According to ML-r2SCAN meta-GGA, Al$_{3}$Au$_{3}$BC (space group P2, #3) has a reflectance (633 nm) of 50.7 %.
At the ML-r2SCAN meta-GGA level, Au$_{2}$FP$_{2}$Sc (space group P-3m1, #164) shows a reflectance (633 nm) of 43.0 %.
At the ML-r2SCAN meta-GGA level, CuGa$_{3}$GeMg$_{8}$Zn$_{3}$ (space group Amm2, #38) shows a reflectance (633 nm) of 73.2 %.
According to ML-r2SCAN meta-GGA, LaZn2Au8 (space group C2/m) has a reflectance (633 nm) of 68.6 %.